Surrogate-model predictions for real and hypothetical materials (not calculations).

According to ML-r2SCAN shifted to the HSE06 gap, Zn4MnH6 in R-3c has an α at 589 nm (direct transitions only) of 0.1 per μm.
At the ML-r2SCAN shifted to the HSE06 gap level, Fr6NpO6 in R-3 shows an α at 589 nm (direct transitions only) of 0.0 per μm.
At the ML-r2SCAN shifted to the HSE06 gap level, SrZnAl2S5 in P21212 shows an α at 589 nm (direct transitions only) of 0.0 per μm.
At the ML-r2SCAN shifted to the HSE06 gap level, NaIn(WO4)2 in R-3 shows an α at 589 nm (direct transitions only) of 0.0 per μm.
According to ML-r2SCAN+rVV10 shifted to the HSE06 gap, Ba(SCN)Cl·H2O in Pnma has an α at 589 nm (direct transitions only) of 0.0 per μm.
According to ML-r2SCAN shifted to the HSE06 gap, LaAs3O9 in C2/m has an α at 589 nm (direct transitions only) of 0.0 per μm.
At the ML-r2SCAN shifted to the HSE06 gap level, La2AgGaSe5 in Cmc21 shows an α at 589 nm (direct transitions only) of 3.1 per μm.
At the ML-r2SCAN+rVV10 shifted to the HSE06 gap level, Fr2NaLaCl6 in Fm-3m shows an α at 589 nm (direct transitions only) of 0.0 per μm.